None of the values below was calculated or measured; each is a machine-learned estimate of what the named method would yield. Some random noise has been added.

Turning to rhodium(111)/corundum-type alumina(0001) with hydrogen at an areal density of 11.5 nm^-2 between film and substrate (remark: not checked against measurements), the ML-r²SCAN interfacial work of separation (both surfaces relaxed, impurity retained by the one that binds it more strongly) amounts to about 0.6 J/m^2.
In ML-r²SCAN, the relaxed interfacial work of separation associated with an overlayer of gold(111) on Sr-terminated strontium hafnate (101) with 1/3 ML of boron at the buried interface (remark: not checked against measurements) is 1.61 J/m^2.
[ML-r²SCAN] The relaxed separation work for nickel(001) deposited over fluorine at 1/3 monolayer coverage on baddeleyite-type hafnium oxide (001) (remark: not checked against measurements) is 1.7 J/m^2.
The ML-r²SCAN number for the relaxed separation work of copper(001) in contact with ZrO2-terminated barium zirconate (001) across an interface containing nitrogen at 8.0 atoms per nm² (remark: not checked against measurements) is 0.0 J/m^2.
Note that the ML-r²SCAN relaxed work of separation (impurity left on the energetically preferred surface) for gold(001) bonded to titanium monosilicide (110) with 1 ML of hydrogen in between (remark: not checked against measurements) is 1.2 J/m^2.
Applied to the interface between cadmium(0001) and B-terminated aluminum diboride (0001) containing 9.2e14 sulfur atoms per square centimetre (remark: this method has passed no lab check, and failed one on pairs that react), ML-r2SCAN+rVV10 gives the relaxed work of separation as about 0.56 J/m^2.
Property: relaxed work of separation; system: the cobalt(0001)/titanium carbide (110) interface after the addition of a sheet density of 7.6e14 oxygen atoms per cm² (remark: not checked against measurements); ML-r²SCAN value: 2.2 J/m^2.
When the bismuth(0001)/gallium nitride (10-10) interface after the addition of 9.9 atoms of hydrogen per square nanometre (remark: this method failed its lab check) is treated with ML-r2SCAN+rVV10, the impurity-modified work of separation is about 0.4 J/m^2.
If ML-r²SCAN is used for B-terminated niobium diboride (0001) coated with copper(111), with carbon at 0.38 monolayer coverage at the boundary (remark: not checked against measurements), the resulting interfacial work of separation (both surfaces relaxed, impurity retained by the one that binds it more strongly) is about 1.57 J/m^2.
ML-r²SCAN interfacial work of separation for titanium(0001) bonded to WC-terminated ditungsten carbide (110) with 11.3 oxygen atoms per square nanometre in between (remark: not checked against measurements): about 3.8 J/m^2.
ML-r²SCAN predicts the work of separation (relaxed separated slabs minus the joined interface, per unit area, with the impurity on its preferred side) for corundum-type indium oxide (01-12) coated with cobalt(0001), with 4.7 atoms of nitrogen per square nanometre at the boundary (remark: not checked against measurements) to be about 1.3 J/m^2.
The ML-r2SCAN+rVV10 interfacial work of separation (both surfaces relaxed, impurity retained by the one that binds it more strongly) for ruthenium aluminide (110) deposited over boron at an areal density of 6.9 nm^-2 on tantalum monoboride (111) (remark: this method has passed no lab check, and failed one on pairs that react) is 4.5 J/m^2.
[ML-r²SCAN] The relaxed work of separation (impurity left on the energetically preferred surface) for the CuPd(110)/dimolybdenum nitride (001) stack with a sheet density of 1.4e15 manganese atoms per cm² between the layers (remark: not checked against measurements) is about 3.9 J/m^2.
The interfacial work of separation for the silver(111)/B-terminated tantalum diboride (0001) boundary decorated with a sheet density of 6.9e14 nitrogen atoms per cm² (remark: not checked against measurements), according to ML-r²SCAN, is 0.8 J/m^2.
Next is ruthenium aluminide (110) on W-terminated tungsten carbide (0001) with 3.4e14 chlorine atoms per square centimetre between them (remark: this method has passed no lab check, and failed one on pairs that react), where ML-r2SCAN+rVV10 puts the work of adhesion (energy per area to part the interface into relaxed surfaces, leaving the impurity where the energy is lower) at 1.4 J/m^2.
The ML-r2SCAN+rVV10 functional places the relaxed interfacial work of separation for the CuPd(110)/tungsten dioxide (100) stack with an amount of nitrogen equivalent to 1/4 ML between the layers (remark: this method has passed no lab check, and failed one on pairs that react) at 1.9 J/m^2.
ML-r²SCAN puts the relaxed interfacial work of separation for rhodium(111) on lanthanum aluminate (10-14) with 0.30 ML of boron where the two meet (remark: not checked against measurements) at 1.7 J/m^2.
